Values estimated by a neural network for real and hypothetical materials

| Compound | Space group | Method | Resistivity at 300 K [μΩ cm] |
|---|---|---|---|
| orthorhombic SrGaGe2 | Cmcm | ML-DFT (PBEsol) | 30.8 |
| orthorhombic Ba6Au2P | Imm2 | ML-PBEsol + SOC | 160 |
| monoclinic AlZn2 | Pc | ML-r2SCAN meta-GGA | 7.9 |
| rhombohedral La10Y6Zn7Fe9 | R3m | ML-DFT (PBEsol) | 247 |
| monoclinic Sr3Rh2O7 | P2/c | ML-r2SCAN meta-GGA | 120 |
| cubic MgCdIn2Ga2 | Fd-3m | ML-r2SCAN meta-GGA | 18.5 |
| orthorhombic Sr2PtAg | Amm2 | ML-r2SCAN meta-GGA | 14.2 |
| monoclinic CPtMg2 | P21/m | ML-r2SCAN meta-GGA | 14.8 |
| Rb2Zn3Ir3Au4 | R3m | ML-DFT (PBEsol) | 33.1 |
| rhombohedral Y4SiAsSe2 | R-3m | ML-r2SCAN meta-GGA | 21.3 |
| tetragonal LaMgNiSi2 | I-4m2 | ML-r2SCAN meta-GGA | 22.0 |
| BiSn | Cmcm | ML-PBEsol + SOC | 23.8 |
| Ca3Dy2Mg2B3Rh3 | P4/nmm | ML-r2SCAN meta-GGA | 30.1 |
| trigonal VCrP2 | P-3m1 | ML-r2SCAN meta-GGA | 39.1 |
| La2Sm4Mg3Si6 | I-4m2 | ML-r2SCAN meta-GGA | 83 |
| tetragonal ZrRh4Zn3 | P4/mmm | ML-PBEsol + SOC | 9.9 |